Output of a DFT surrogate for possibly hypothetical materials:

formula & space group & case & method & remark & result \\
\hline
calcium beryllium antimonide CaBe2Sb2 & No. 164 & - & ML-r²SCAN+rVV10 & - & enthalpy of formation -0.42 eV per atom \\
iron arsenide FeAs4 & No. 20 & substitutional O on the As site (O_As) & ML-r²SCAN with HSE06 band edges & further charges may be stable & charge-state transition level (−1/0) referenced to the VBM 1.01 eV \\
Ba-Ni-Sn compound BaNi2Sn & No. 166 & - & ML-DFT-r2SCAN & - & bulk elastic modulus 65 GPa \\
magnesium beryllium telluride Mg3BeTe4 & No. 215 & neutral Te vacancy (V_Te), tellurium-rich environment & ML-r²SCAN+rVV10 & - & formation energy 3.89 eV \\